Properties predicted by machine learning for materials that may not exist (not first-principles results)

Task: estimate the ML-r²SCAN result for CaPdCuAl (R3m).
Answer: phonon-limited resistivity at 300 K 10.1 μΩ cm

Q: What does ML-r²SCAN give for SrMg11Cu3Pd (P2_1/m)?
A: The phonon-limited resistivity at 300 K is 14.1 μΩ cm.

Q: What does ML-r²SCAN give for Hf2ZrTiAg2 (P-31m)?
A: The phonon-limited resistivity at 300 K is 60 μΩ cm.

Task: estimate the ML-r²SCAN result for SrNiSi3 (I4mm).
Answer: phonon-limited resistivity at 300 K 19.1 μΩ cm

Q: What does ML-r²SCAN give for Zr4AlN3 (R-3m)?
A: The phonon-limited resistivity at 300 K is 55 μΩ cm.

Task: estimate the ML-r²SCAN result for Mn2Nb7VSi5C4 (C2/m).
Answer: phonon-limited resistivity at 300 K 75 μΩ cm

Task: estimate the ML-PBEsol result for TiV2Cr (Fm-3m).
Answer: phonon-limited resistivity at 300 K 41.4 μΩ cm

Task: estimate the ML-PBEsol result for SrAl2In2 (I4/mmm).
Answer: phonon-limited resistivity at 300 K 22.9 μΩ cm

Q: What does ML-PBEsol give for Sr2IrCu (R3m)?
A: The phonon-limited resistivity at 300 K is 16.7 μΩ cm.

Task: estimate the ML-PBEsol+SOC result for Ti2N (P-3m1).
Answer: phonon-limited resistivity at 300 K 37.3 μΩ cm

Task: estimate the ML-r²SCAN result for Bi7ZrO4 (R3m).
Answer: phonon-limited resistivity at 300 K 79 μΩ cm

Task: estimate the ML-r²SCAN result for CrAgAs4 (P2/m).
Answer: phonon-limited resistivity at 300 K 70 μΩ cm